Surrogate-model predictions

Pm-3m TaIr3(111) on Pm-3m Ni3Si(111) | ML-predicted r2SCAN+rVV10 | work of separation: 4.76 J/m^2
WC(10-11) on top of RbTmO2(10-14) | ML-predicted r2SCAN+rVV10 (remark: this method failed a lab check: work of separation) | work of separation: 1.86 J/m^2
Sc2C(0001) on top of Ba3MgNb2O9(01-11) | ML-predicted r2SCAN+rVV10 (remark: this method failed a lab check: work of separation) | work of separation: 2.52 J/m^2
Mo-terminated A15-type Mo3Si(001)/Os(0001) interface | ML-predicted r2SCAN+rVV10 (remark: this method has passed no lab check, and failed one on pairs that react) | work of separation: 4.39 J/m^2
AlP(111)A on top of ZrS2(0001) | ML-predicted r2SCAN+rVV10 | work of separation: 0.77 J/m^2
hexagonal MoTe2(0001) on top of Sr2Si(100) | ML-predicted r2SCAN+rVV10 | work of separation: 0.65 J/m^2
DyH2(111) on top of RuB2(100) | ML-predicted r2SCAN+rVV10 | work of separation: 2.64 J/m^2
Ir3Si4(100) on top of tetragonal YSi2(001) | ML-predicted r2SCAN+rVV10 | work of separation: 2.57 J/m^2
monoclinic Ga2O3(100) on top of RuP2(101) | ML-predicted r2SCAN+rVV10 | work of separation: 0.81 J/m^2
Pnma PdGe(111) on P6/mmm SrPd5(10-10) | ML-predicted r2SCAN+rVV10 | work of separation: 3.49 J/m^2
LaRh(111) on top of TaAs(101) | ML-predicted r2SCAN+rVV10 | work of separation: 2.7 J/m^2
NiSi2(110) on top of La3TaO7(001) | ML-predicted r2SCAN+rVV10 (remark: this method failed a lab check: work of separation) | work of separation: 1.27 J/m^2